Machine-learning estimates, not calculations

With ML-predicted r2SCAN meta-GGA, we obtain for Sb migration by the interstitial mechanism in BeO in P63mc (wurtzite, charge +5) a migration barrier of 4.11 eV.
With estimated HSE06 hybrid DFT, we obtain for P on In's site next to interstitial C in zinc-blende InP in F-43m (remark: shallow levels aren't counted) a charge-state transition level (0/1+) referenced to the VBM of 0.77 eV.